However they are worded, all statements below give machine-learned estimates of the named method's results, not calculations or measurements. Some random noise has been added.

What does ML-estimated DFT (r2SCAN) give for the best-site segregation energy (interface minus semiconductor interior) of IrGe on Si(111) with a single nitrogen interstitial at the interface (remark: an idealized interface)? -1.5 eV.
Within the ML-estimated DFT (r2SCAN) approximation, the interfacial segregation energy for the nitrogen-on-Si substitution where a-Ti0.8B0.2O1.63N0.18 meets SiGe(001) (remark: an idealized interface; a learned potential made the glass) takes the value -2.1 eV.
ML-estimated DFT (r2SCAN) interface segregation energy for an interstitial molybdenum atom located at the Si(001)/Mo boundary (remark: an idealized interface): -2.72 eV.
The minimum segregation energy (interface minus semiconductor interior, at the most favourable site) for an extra gold atom between lattice sites at the junction of ScGa and SiGe(110) (remark: an idealized interface), according to ML-estimated DFT (r2SCAN), is about -1.81 eV.
For Rh2Sb on Si(001) with the nickel interstitial at the interface (remark: an idealized interface), ML-estimated DFT (r2SCAN) gives the segregation energy (dopant energy at the best interface site minus that inside the semiconductor) as -1.8 eV.
Here the segregation energy (final minus initial energy as the dopant leaves the semiconductor interior for the best interface site) for gold at an interstitial site at the boundary between Si(110) and a film of AuZn (remark: an idealized interface) is given by ML-estimated DFT (r2SCAN) as -1.81 eV.
ML-estimated DFT (r2SCAN) segregation energy (minimum dopant energy over interface sites minus its energy within the semiconductor) for the hydrogen interstitial at the plane of contact between YGa and Si(111) (remark: an idealized interface): -3.3 eV.
For a system consisting of boron at a site normally held by Si at the SiGe3(001) face beneath a layer of a-Y0.9Hf0.1O1.55 (remark: an idealized interface; a learned potential made the glass), the ML-estimated DFT (r2SCAN) segregation energy (final minus initial energy as the dopant leaves the semiconductor interior for the best interface site) is -0.8 eV.
When an extra iron atom between lattice sites located at the Ge(110)/YPt3 (relaxed from COD 1537937) boundary (remark: an idealized interface) is treated with ML-estimated DFT (r2SCAN), the interfacial dopant segregation energy is -1.9 eV.
